compound	space group	case	theory	dissolution energy from the elemental solute [eV]
Ba	I4/mmm	dilute Cu solute	ML-r2SCAN meta-GGA	0.73
W	Pm3̄n	Cu at infinite dilution	ML-r2SCAN meta-GGA	1.23
fcc Rh	-	Mg at infinite dilution	ML-r2SCAN meta-GGA	-0.83
Mn	P4₁32	Sc at infinite dilution	ML-r2SCAN meta-GGA	0.10
Cr	Im-3m	dilute Ag solute	ML-r2SCAN meta-GGA	1.91
Ag	P6₃/mmc	Ir at infinite dilution	ML-r2SCAN meta-GGA	1.54
Au	Fm3̄m	Ta at infinite dilution	ML-r2SCAN meta-GGA	0.41
C	P6₃/mmc	dilute substitutional boron atom (B_C)	ML-r2SCAN+rVV10	1.04